Surrogate-model predictions

* 3C-SiC, P(i)^+3: surrogate HSE06 migration energy 2.45 eV
* zinc-blende GaAs, Cu_Ga-Lu_Ga pair: ML-predicted HSE06 (remark: shallow levels aren't counted) energy of the 0/-1 transition above the valence band top 0.21 eV
* hexagonal BN, nearest-neighbor pair of a Ni interstitial and Cd on the B site: surrogate HSE06 pair binding energy at total charge 0 2.16 eV
* wurtzite ZnO (P63mc), complex of F substituting for O and C occupying one Zn site at nearest-neighbour separation: surrogate HSE06 complex binding energy, C_Zn(0) + F_O(+1) → C_Zn–F_O(+1) 0.95 eV
* 2H-WSe2, F occupying one Se site immediately neighbouring one C atom in place of a host Se atom: ML-predicted HSE06 (remark: shallow levels aren't counted) transition level above valence band (0/-1) 0.57 eV
* rhombohedral LiTaO3, Pt interstitial, q = +2: surrogate r2SCAN migration barrier 2.14 eV
* wurtzite GaN, 1NN complex of one Fe atom in place of a host Ga atom with the Y_Ga substitutional defect: ML-estimated HSE06 (remark: shallow levels aren't counted) charge transition level (+1/0) below the conduction band minimum 3.14 eV
* Ge, Br_Ge bound to a nearest-neighbour Ge vacancy in charge state 0, diamond-cubic: ML-predicted r2SCAN rate-limiting migration barrier 1.33 eV
* crystalline InGaZnO4, with Ga and Zn ordered in rows, As at a site normally held by O with substitutional Ga on the Zn site as its nearest neighbour: estimated HSE06 (remark: shallow levels aren't counted) transition level for +1/0 relative to the VBM 1.6 eV
* zircon, ZrSiO4, single H interstitial in the first coordination shell of one Li atom in an interstitial position: ML-estimated HSE06 charge-neutral pair binding energy 3.41 eV
* monoclinic ZrO2 (P21/c), Na on Zr's site next to Y on Zr's site: estimated HSE06 pair binding energy for a Fermi level at the conduction band's bottom -0.46 eV
* α-quartz SiO2 (P3221), Cu_i-N_i complex: ML-estimated HSE06 association energy for Cu_i(+1) + N_i(-1) → Cu_i–N_i(0) 2.11 eV